Values estimated by a neural network for materials that may not exist.

Task: estimate the ML-r²SCAN+rVV10 result for melt-quenched amorphous Ga2O3-SnO2-In2O3 (molar ratio 39.4:42.5:18.1) (remark: a learned potential made the glass).
Answer: modulus of elasticity in tension 121 GPa

Q: What does ML-r²SCAN+rVV10 give for amorphous Hf60Lu28Bi12 oxide (remark: a learned potential made the glass)?
A: The modulus of elasticity in tension is 123 GPa.

Q: What does ML-r²SCAN+rVV10 give for amorphous Zr38Sr34Hf28 oxide (remark: a learned potential made the glass)?
A: The modulus of elasticity in tension is 99 GPa.

Task: estimate the ML-r²SCAN+rVV10 result for amorphous Si66Zr29W5 oxynitride with 30% N (remark: a learned potential made the glass).
Answer: modulus of elasticity in tension 115 GPa

Q: What does ML-r²SCAN+rVV10 give for amorphous Hf55La45 oxide (remark: a learned potential made the glass)?
A: The modulus of elasticity in tension is 108 GPa.

Task: estimate the ML-r²SCAN+rVV10 result for melt-quenched amorphous S85Te11Lu4 (remark: a learned potential made the glass).
Answer: modulus of elasticity in tension 12.2 GPa

Task: estimate the ML-r²SCAN result for a-Co43C35Fe22 (remark: a learned potential made the glass; the modulus is about 15% above a fully relaxed glass's).
Answer: modulus of elasticity in tension 181 GPa

Task: estimate the ML-r²SCAN+rVV10 result for melt-quenched amorphous ZnO–Ga2O3–CaO–SnO2 (63.2 mol% ZnO, 17 mol% Ga2O3, 10.5 mol% CaO, 9.4 mol% SnO2) (remark: a learned potential made the glass).
Answer: modulus of elasticity in tension 98 GPa